compound & space group & case & theory & remark & result \\
\hline
1L ZrS$_{3}$ contacted by Au(100) & - & - & ML-r²SCAN+rVV10 & - & unrelaxed work of separation 0.63 J/m² \\
Ga$_{22}$Si$_{10}$Te$_{58}$S$_{10}$ glass (at.%) & - & - & ML-r²SCAN+D3 & a learned potential made the glass & formation energy -0.20 eV/atom \\
C$_{5}$H$_{22}$Al$_{11}$NSn & P$\bar{1}$ & - & ML-r²SCAN+rVV10 & - & hole mass 5.4 m_e \\
Cs$_{2}$MgSn intermetallic & P6$_{3}$/mmc & (10$\bar{1}$0) surface, from the bulk band edges & ML-HSE06 & - & ionization potential 1.96 eV \\
CaS (calcium sulfide) & Fm$\bar{3}$m & $\mathrm{F_{S}}$ center, under the most favorable growth conditions for the defect & ML-r²SCAN with HSE06 band edges & further charges may be stable & formation energy with Fermi level in mid gap -0.48 eV \\
erbium bismuth antimonide (Er$_{4}$BiSb$_{3}$) & Pm$\bar{3}$m & - & ML-r2SCAN & 4f levels left out & predicted band gap 0.00 eV \\
GdV$_{2}$AsO$_{9}$ & C2 & T = 300 K & ML-r2SCAN & - & isotopically pure lattice thermal conductivity 1.80 W/(m K) \\
SiO$_{2}$–Na$_{2}$O–B$_{2}$O$_{3}$ glass (63 mol% SiO$_{2}$, 20.5 mol% Na$_{2}$O, 16.4 mol% B$_{2}$O$_{3}$) & - & - & ML-r²SCAN with HSE06's shift & a learned potential made the glass; this method failed a lab check & predicted Tauc gap 6.34 eV \\